Machine-learning estimates, not calculations

According to surrogate HSE06, a Ca atom occupying a B lattice site paired with an Al atom occupying a B lattice site in h-BN (#194) (remark: shallow levels aren't counted) has a (0/+) defect level above the top of the valence band of 1.52 eV.